Task: estimate the ML-DFT-r2SCAN result for tetragonal Mg2Rh5B3 (P4/mbm, No. 127).
Answer: elastic constant C66 103.7 GPa

Q: What does ML-DFT-r2SCAN give for orthorhombic ScNi5 (Cmmm, No. 65)?
A: The elastic constant C66 is 102.5 GPa.

Q: What does ML-r2SCAN+rVV10 give for monoclinic In(NH3)(NH2)Cl2 (P2_1/c, No. 14)?
A: The elastic constant C66 is 11.4 GPa.

Task: estimate the ML-DFT-r2SCAN result for tetragonal RhVS4 (I4_1/a, No. 88).
Answer: elastic constant C66 33.5 GPa

Q: What does ML-r2SCAN+rVV10 give for triclinic C22H32N4O4 (P-1, No. 2)?
A: The elastic constant C66 is 7.5 GPa.

Task: estimate the ML-DFT-r2SCAN result for tetragonal La5RuAg4 (P4/mmm, No. 123).
Answer: elastic constant C66 17.8 GPa

Q: What does ML-DFT-r2SCAN give for monoclinic ZrNbO4 (P2_1/c, No. 14)?
A: The elastic constant C66 is 172.5 GPa.

Q: What does ML-DFT-r2SCAN give for tetragonal BaSrScGaO5 (P4/mmm, No. 123)?
A: The elastic constant C66 is 82.8 GPa.